## VMn₆S₃(101̄2) (#194)
ML-DFT-PBEsol results
work function φ: 4.25 eV

## CaTiO₃/YAlO₃ grown on SrSn₀.₅Ti₀.₅O₃(001)
an ML model of a dielectric-dependent hybrid + spin-orbit coupling results
remark: this method failed a lab check
conduction band step from the first layer to the second layer: 2.86 eV

## a-Sn₀.₇₅Ga₀.₁₅Zn₀.₁O₁.₈₂₅
ML-r2SCAN with HSE06's shift results
remark: a learned potential made the glass; this method failed a lab check
predicted Tauc optical gap: 2.26 eV

## La₃InS₆ (#14)
ML-r2SCAN, quasi-harmonic to first order results
mean linear thermal expansion coefficient at room temperature from r2SCAN: 10.7 10⁻⁶/K

## Ti₂AlMo₂(102̄) (#3)
ML-DFT-PBEsol results
γ_surf: 2.49 J m-2

## Zn₃SeS₂ (#9), point defect Li_{Zn}
ML-r2SCAN with HSE06 band edges results
remark: further charges may be stable
acceptor level (0/-1) above E_v: 0.19 eV

## Be₃MoN₄(0001) (#189)
ML-DFT-r2SCAN results
ionisation energy: 5.58 eV

## Ra3InRhO6 (R-3c)
ML-DFT-r2SCAN results
low-frequency dielectric constant: 14.6